Estimates, from a fitted model

# ML-estimated thermal conductivity k [W/(m K)]; ML-estimated bulk modulus [GPa]; ML-estimated highest Γ-point phonon frequency [cm⁻¹]; ML-estimated shear modulus μ [GPa]; ML-estimated formation enthalpy [eV/atom]
HfP (space group F-43m) is 25.7 158 340 81 -1.44
YbIn3F12 is 2.33 61 590 32.2 -3.19
Gd2.91Fe5Pb0.09O12 is 4.15 156 730 69 -2.52
Hf0.7Zr0.3Si2 is 23.7 138 430 102 -0.66
AlCdGaTe4 is 1.53 32.8 310 18.4 -0.53
KSbTe2 is 0.80 24.1 160 13.2 -0.56
SbInGeO4 is 1.99 62 810 30.6 -1.68
Yb2Er2Lu2Ge6O21 is 3.58 146 910 60 -2.91
Sr4LuB3O10 is 1.72 82 1300 41.8 -3.24
AlAs0.8P0.2 is 26.0 77 420 44.0 -0.65
Ca2Cd3Ni4F18 is 1.84 90 510 34.4 -2.71
Cs3RbBeCo3F12 is 1.15 35.6 660 18.4 -2.81
Fe2NbCrO6 is 2.89 169 760 69 -2.21
TlCr2As2 is 6.9 51 280 27.9 -0.16
CrAs2 is 6.4 121 320 83 -0.22
Cs0.6Rb2Ag0.4I3 is 0.431 11.7 110 5.6 -1.55
Hf3In0.2Si1.8 is 14.3 139 390 90 -0.78
KCu4Te3 is 4.70 35.7 190 12.5 -0.33
Be0.01Cd0.99Se is 5.3 53 260 15.6 -0.72
Mn0.25Mg0.75Bi is 11.2 39.1 220 15.1 -0.24
LaEu3Ta6BO21 is 1.94 164 1000 71 -3.28
Mn7Zn12Fe2Ge5 is 10.3 97 300 53 -0.15
C0.75Si0.25 is 289 227 1200 199 0.00
Sn2Te5 (space group C2/c) is 0.66 20.1 180 11.7 -0.19
lanthanum cerate is 5.6 150 530 66 -3.80
NdY2ClO4 is 3.20 96 610 45.0 -3.70
Ho1.94Tm0.06O3 is 6.8 149 610 68 -3.91
ScCuSb is 15.0 78 230 49.8 -0.69
BaCl2O6 is 1.56 26.7 1000 11.0 -0.89
Si3CoP4 is 11.0 114 500 71 -0.38
Ni0.4Ca0.6F2 is 3.69 86 500 42.5 -3.42
Mg2Ge0.57Si0.43 is 4.00 54 280 47.4 -0.32